Estimates for ideal, clean interfaces

Fm-3m PbS (100) covered by P6/mmm BaAg5 (10-10)
functional: surrogate r²SCAN+rVV10
remark: this method failed a lab check: work of separation
separation work: 1.18 J/m^2

Pm-3m ZrRu(100) on Pnma Co2Si(100)
functional: surrogate r²SCAN+rVV10
separation work: 5.4 J/m^2

R-3m NaLuS2 (10-14) covered by P4/nmm LaSF (001)
functional: surrogate r²SCAN+rVV10
separation work: 1.06 J/m^2

Fm-3m NbC (100) covered by I4/m Nb5Se4 (110)
functional: surrogate r²SCAN+rVV10
separation work: 1.14 J/m^2

Pnma TlAgTe (001) covered by Pmmn TaNi3 (100)
functional: surrogate r²SCAN+rVV10
remark: this method failed a lab check: work of separation
separation work: 1.87 J/m^2

P63/mcm Ti5Si3(10-10) on R-3m SrSn2As2(0001)
functional: surrogate r²SCAN+rVV10
separation work: 1.61 J/m^2

P63mc KSnAs (10-10) covered by R-3m Sr2NI (11-20)
functional: surrogate r²SCAN+rVV10
separation work: 0.73 J/m^2

I4/mmm Cs2HgO2 (001) covered by P63/m PrBr3 (11-20)
functional: surrogate r²SCAN+rVV10
separation work: 0.16 J/m^2

Fm-3m Pb(111) on Fm-3m LiF(100)
functional: surrogate r²SCAN+rVV10
remark: this method failed a lab check: work of separation
separation work: 0.24 J/m^2

Fdd2 Ba3P4 (110) covered by Pm-3m RuAl (100)
functional: surrogate r²SCAN+rVV10
remark: this method failed a lab check: work of separation
separation work: 3.56 J/m^2

Fm-3m Au(110) on P4132 Ta3Al2C(100)
functional: surrogate r²SCAN+rVV10
separation work: 3.68 J/m^2

P42/mnm MnO2 (100) covered by Fm-3m NdS (100)
functional: surrogate r²SCAN+rVV10
remark: this method failed a lab check: work of separation
separation work: 2.19 J/m^2

Fm-3m Yb (100) covered by P63/mmc Dy (0001)
functional: surrogate r²SCAN+rVV10
separation work: 1.67 J/m^2

Fd-3m Ge (111) covered by P4/nmm SrHCl (001)
functional: surrogate r²SCAN+rVV10
separation work: 0.31 J/m^2

Fm-3m CaF2 (110) covered by Fd-3m SrPd2 (111)
functional: surrogate r²SCAN+rVV10
remark: this method failed a lab check: work of separation
separation work: 0.7 J/m^2

Pb (001) coating on MoSi2 (001)
functional: surrogate r²SCAN+rVV10
remark: this method has passed no lab check, and failed one on pairs that react
ideal work of separation (W_sep): 1.42 J/m^2

Fm-3m NaI (100) covered by R-3m PtCoO2 (0001)
functional: surrogate r²SCAN+rVV10
remark: this method failed a lab check: work of separation
separation work: 1.36 J/m^2

F-43m GaSb(100) on I4/mmm Rb2CaH4(001)
functional: surrogate r²SCAN+rVV10
separation work: 0.52 J/m^2

I4/mmm K2MgH4(001) on Pmc21 InGaN2(100) [wurtzite (11-20)]
functional: surrogate r²SCAN+rVV10
separation work: 1.22 J/m^2

Cmce KO (111) covered by Pnma BaCu2S2 (001)
functional: surrogate r²SCAN+rVV10
separation work: 0.66 J/m^2

Pnma SrCaSi (100) covered by P6/mmm LaZn5 (11-21)
functional: surrogate r²SCAN+rVV10
remark: this method failed a lab check: work of separation
separation work: 1.42 J/m^2

Pmc21 AlGaN2 (100) [wurtzite (11-20)] covered by P42/mbc SeO2 (100)
functional: surrogate r²SCAN+rVV10
separation work: 0.91 J/m^2

Al3Sc (111) coating on diamond-structured C (110)
functional: surrogate r²SCAN+rVV10
remark: this method failed its lab check
ideal work of separation (W_sep): 4.01 J/m^2

P3121 GaPO4 (0001) covered by Pnma SrH2 (011)
functional: surrogate r²SCAN+rVV10
separation work: 1.9 J/m^2

Pbam Pb3O4(110) on R-3m KHoS2(0001)
functional: surrogate r²SCAN+rVV10
separation work: 0.47 J/m^2

P63/mmc AlTi4N3 (0001) covered by Fd-3m Ti2C (111)
functional: surrogate r²SCAN+rVV10
separation work: 5.82 J/m^2

Pm-3m TaIr3 (111) covered by Im-3m Li (110)
functional: surrogate r²SCAN+rVV10
separation work: 2.95 J/m^2

F-43m VFeSb (110) covered by Cmc21 BaMgF4 (010)
functional: surrogate r²SCAN+rVV10
separation work: 0.67 J/m^2

P-3m1 CaO2H2 (0001) covered by Pnma BaCO3 (001)
functional: surrogate r²SCAN+rVV10
separation work: 0.6 J/m^2

Fm-3m ThN(111) on P63/mmc Zn(0001)
functional: surrogate r²SCAN+rVV10
separation work: 2.32 J/m^2

P63/mmc Os(0001) on P6/mmm CoSn(0001)
functional: surrogate r²SCAN+rVV10
separation work: 5.51 J/m^2

Pnma CoB (210) covered by Pm-3m YMg (110)
functional: surrogate r²SCAN+rVV10
separation work: 3.41 J/m^2